Approximate values: calculated results with some random noise added.

Q: What is the approximate HSE06 with spin–orbit coupling electron barrier height shift for a-Ti0.50Si0.50/Si contact sample 17 with interstitial B in the film (site 1, neighbors: 1 Ti, 6 Si)? A: 0.22 eV.
The table lists the approximate HSE06 hybrid DFT metastable (−/2−) CTL below the CBM for the Al_Hf–Sn_Hf complex in baddeleyite-type hafnia as about 0.5 eV.
The value we adopt for the approximate r²SCAN+rVV10 with HSE06 band edges hole injection barrier of hexagonal Ta2AlC (0001) on a normal spinel MgIn2S4 (100) substrate (remark: this method failed a lab check: a barrier's change between two metals on one substrate) is 1.6 eV.
The approximate HSE06 hybrid DFT functional places the binding energy of the complex (Fermi level at the host's own trapped hole's level, energy cost of separating the pair) for the Sc_Zr–V_O complex in monoclinic zirconium dioxide (P2_1/c) (remark: the host may rearrange around Sc_Zr(+1)) at 0.5 eV.
Approximate r2SCAN meta-GGA | the Zn–vacancy pair moving on the Nb sublattice in niobium metal (Im-3m, bcc) | Q (diffusion) | 3.3 eV
With approximate r²SCAN+rVV10 with HSE06 band edges, the conduction band offset E_c(GaS) − E_c(ZrNCl) for a GaS/ZrNCl van der Waals heterostructure is about 0.99 eV.
The approximate r²SCAN (VASP, relaxed) prediction for the electron barrier height shift of As substituting for Ge in plane 3 at the interface of amorphous Ti0.33(Si,Ge)0.67 on Si0.5Ge0.5 (site 4, with 1 Ti, 1 Ge and 3 Si neighbors, sample 4) is -0.3 eV.
